Estimated by a model fitted to DFT

## C1 Si1 (space group P63mc), Vac_Si-mediated O_Si diffusion, 4H, charge state +1
surrogate r2SCAN results
migration barrier: 7.04 eV

## O3 Sc2 (space group Ia-3), Ba_i migration, bixbyite, charge state +2
surrogate r2SCAN results
migration barrier: 2.19 eV